Machine-learning estimates for materials that may not exist (not first-principles results).

With ML-HSE06 + SOC, we obtain for Hg0.1875Cd0.8125S/In0.5Al0.5As0.375P0.625 on InP(001) (remark: this method failed a lab check) a band offset VBM(Hg0.1875Cd0.8125S) − VBM(In0.5Al0.5As0.375P0.625) of -0.78 eV. Calculations on an Al0.4375Ga0.5625N/In0.25Al0.0625Ga0.6875N heterostructure grown on Al0.5Ga0.5N(0001) with ML-HSE06 + SOC (remark: this method failed a lab check) yield a band offset VBM(Al0.4375Ga0.5625N) − VBM(In0.25Al0.0625Ga0.6875N) of -0.61 eV. Calculations on a GaSb/InP0.6875Sb0.3125 heterostructure grown on InP(001) with ML-HSE06 + SOC (remark: this method failed a lab check) yield a band offset VBM(GaSb) − VBM(InP0.6875Sb0.3125) of 0.53 eV. With ML-HSE06 + SOC, we obtain for In0.25Ga0.75As0.875Sb0.125/In0.75Al0.25P on InP(001) (remark: this method failed a lab check) a band offset VBM(In0.25Ga0.75As0.875Sb0.125) − VBM(In0.75Al0.25P) of 0.67 eV. With ML-HSE06 + SOC, we obtain for an In0.4375Al0.5625As/Ge heterostructure grown on InP(001) (remark: this method failed a lab check) a band offset VBM(In0.4375Al0.5625As) − VBM(Ge) of -0.96 eV. With ML-HSE06 + SOC, we obtain for a Cd0.25Mg0.75S0.9375Se0.0625/Hg0.0625Zn0.9375S0.0625Se0.9375 heterostructure grown on Si0.65625Ge0.34375(001) (remark: this method failed a lab check) a band offset VBM(Cd0.25Mg0.75S0.9375Se0.0625) − VBM(Hg0.0625Zn0.9375S0.0625Se0.9375) of -1.22 eV. With ML-HSE06 + SOC, we obtain for a GaP0.25Sb0.75/In0.8125Al0.1875P heterostructure grown on GaAs(110) (remark: this method failed a lab check) a band offset VBM(GaP0.25Sb0.75) − VBM(In0.8125Al0.1875P) of 1.23 eV. With ML-HSE06 + SOC, we obtain for In0.3125Ga0.6875P/GaAs0.8125P0.1875 on GaAs(001) (remark: this method failed a lab check) a band offset VBM(In0.3125Ga0.6875P) − VBM(GaAs0.8125P0.1875) of -0.34 eV. Calculations on Al0.4375Ga0.5625As/AlAs0.8125P0.1875 on InSb(110) with ML-HSE06 + SOC (remark: this method failed a lab check) yield a band offset VBM(Al0.4375Ga0.5625As) − VBM(AlAs0.8125P0.1875) of 0.27 eV. With ML-HSE06 + SOC, we obtain for an Al0.0625Ga0.9375Sb/InAs heterostructure grown on Al0.5625Ga0.4375Sb(001) (remark: this method failed a lab check) a band offset VBM(Al0.0625Ga0.9375Sb) − VBM(InAs) of 0.52 eV. Calculations on a Si0.71875Ge0.25Sn0.03125/GaAs heterostructure grown on GaAs(110) with ML-HSE06 + SOC (remark: this method failed a lab check) yield a band offset VBM(Si0.71875Ge0.25Sn0.03125) − VBM(GaAs) of 0.14 eV. Calculations on Si0.75Ge0.25/Si0.15625Ge0.84375 on GaAs(110) with ML-HSE06 + SOC (remark: this method failed a lab check) yield a band offset VBM(Si0.75Ge0.25) − VBM(Si0.15625Ge0.84375) of -0.35 eV.